Surrogate-model predictions

cubic CoGa(110)/tetragonal ZrAl<sub>3</sub>(001) stack by estimated r2SCAN+rVV10 → W<sub>sep</sub> 3.2 J m-2
Fd-3m HfW2(100) on F-43m ZnTe(100) by estimated r2SCAN+rVV10 (remark: this method failed a lab check: work of separation) → W<sub>sep</sub> 2.39 J m-2
Co2Si-type Ni<sub>2</sub>Ge(100)/body-centered cubic Na(110) stack by estimated r2SCAN+rVV10 → W<sub>sep</sub> 1.51 J m-2
anosovite-type Ta<sub>3</sub>N<sub>5</sub>(110)/rhombohedral CaPdF<sub>6</sub>(01-12) stack by estimated r2SCAN+rVV10 → W<sub>sep</sub> 1.12 J m-2
P-Ti<sub>3</sub>AlC(100)/cubic SrHg(100) stack by estimated r2SCAN+rVV10 → W<sub>sep</sub> 1.89 J m-2
cubic TmAu(110)/tetragonal TaO<sub>2</sub>(101) stack by estimated r2SCAN+rVV10 → W<sub>sep</sub> 2.33 J m-2
Cu(111) on KBr(110) (rock salt structure) by estimated r2SCAN+rVV10 (remark: this method failed a lab check: a work of adhesion's change between two substrates) → W<sub>sep</sub> 0.44 J m-2
tetragonal Nd<sub>2</sub>O<sub>2</sub>Te(103)/cubic ZnSe<sub>2</sub>(110) stack by estimated r2SCAN+rVV10 → W<sub>sep</sub> 0.87 J m-2
hexagonal HfB<sub>2</sub>(11-20)/orthorhombic NaAlF<sub>4</sub>(010) stack by estimated r2SCAN+rVV10 (remark: this method failed a lab check: work of separation) → W<sub>sep</sub> 1.16 J m-2
tetragonal Y<sub>2</sub>Ge<sub>2</sub>O<sub>7</sub>(001)/tetragonal K<sub>2</sub>PdCl<sub>4</sub>(001) stack by estimated r2SCAN+rVV10 → W<sub>sep</sub> 1.02 J m-2
face-centered cubic Rh(110)/tetragonal CrO<sub>2</sub>(100) stack by estimated r2SCAN+rVV10 → W<sub>sep</sub> 2.24 J m-2
cubic Ir(110)/cubic InAs(110) stack by estimated r2SCAN+rVV10 (remark: this method failed a lab check: work of separation) → W<sub>sep</sub> 2.77 J m-2
trigonal Tm<sub>2</sub>O<sub>2</sub>S(0001)/rhombohedral NaScO<sub>2</sub>(0001) stack by estimated r2SCAN+rVV10 → W<sub>sep</sub> 0.57 J m-2
ScPO<sub>4</sub>(100) (zircon type)/TiN(001) interface by estimated r2SCAN+rVV10 (remark: this method failed a lab check: a work of adhesion's change between two substrates) → W<sub>sep</sub> 0.8 J m-2
SrO-terminated SrTiO<sub>3</sub>(001) (cubic perovskite type)/Al<sub>3</sub>Sc(111) interface by estimated r2SCAN+rVV10 (remark: this method failed a lab check: a work of adhesion's change between two substrates) → W<sub>sep</sub> 0.89 J m-2
cubic CoGa(111)/cubic ZnSe(111)A stack by estimated r2SCAN+rVV10 (remark: this method failed a lab check: work of separation) → W<sub>sep</sub> 1.95 J m-2
LaAlO<sub>3</sub>(10−14) (rhombohedral perovskite type)/La(001) interface by estimated r2SCAN+rVV10 (remark: this method failed a lab check: a work of adhesion's change between two substrates) → W<sub>sep</sub> 1.52 J m-2
tetragonal Ta<sub>2</sub>B(211)/cubic YbHg(100) stack by estimated r2SCAN+rVV10 → W<sub>sep</sub> 2.64 J m-2
tetragonal Sn(110)/hexagonal Na<sub>3</sub>P(0001) stack by estimated r2SCAN+rVV10 (remark: this method failed a lab check: work of separation) → W<sub>sep</sub> 1.03 J m-2
orthorhombic BaI<sub>2</sub>(001)/hexagonal BeO(0001)A stack by estimated r2SCAN+rVV10 → W<sub>sep</sub> 0.54 J m-2
TiO<sub>2</sub>(110) (brookite structure)/Ag(001) interface by estimated r2SCAN+rVV10 (remark: this method failed a lab check: a work of adhesion's change between two substrates) → W<sub>sep</sub> 0.77 J m-2
orthorhombic YSi(111)/orthorhombic SrZnO<sub>2</sub>(001) stack by estimated r2SCAN+rVV10 (remark: this method failed a lab check: work of separation) → W<sub>sep</sub> 1.64 J m-2
orthorhombic Pd<sub>3</sub>S(111)/hexagonal LiPd(0001) stack by estimated r2SCAN+rVV10 → W<sub>sep</sub> 2.69 J m-2
P63/mmc Tc(10-10) on I-42d CdSiAs2(110) by estimated r2SCAN+rVV10 (remark: this method failed a lab check: work of separation) → W<sub>sep</sub> 2.66 J m-2
cubic LaB<sub>6</sub>(111)/hexagonal K<sub>3</sub>Bi(0001) stack by estimated r2SCAN+rVV10 (remark: this method failed a lab check: work of separation) → W<sub>sep</sub> 1.01 J m-2
Fm-3m Au(111) on P63/mcm Zr5Si3(0001) by estimated r2SCAN+rVV10 → W<sub>sep</sub> 3.61 J m-2
tetragonal ThOSe(001)/cubic PtP<sub>2</sub>(100) stack by estimated r2SCAN+rVV10 → W<sub>sep</sub> 1.22 J m-2
hexagonal Nb<sub>3</sub>Se<sub>4</sub>(10-10)/FeSi-type PdGa(110) stack by estimated r2SCAN+rVV10 → W<sub>sep</sub> 1.55 J m-2
hexagonal HfB<sub>2</sub>(10-11)/body-centered cubic Mo(111) stack by estimated r2SCAN+rVV10 → W<sub>sep</sub> 3.98 J m-2
monoclinic ScTaO<sub>4</sub>(010)/tetragonal TeO<sub>2</sub>(100) stack by estimated r2SCAN+rVV10 → W<sub>sep</sub> 0.66 J m-2
hexagonal Sm(0001)/trigonal CaIr<sub>2</sub>P<sub>2</sub>(10-10) stack by estimated r2SCAN+rVV10 (remark: this method failed a lab check: work of separation) → W<sub>sep</sub> 2.78 J m-2
orthorhombic PtGe(011)/cubic PtAl(111) stack by estimated r2SCAN+rVV10 → W<sub>sep</sub> 2.87 J m-2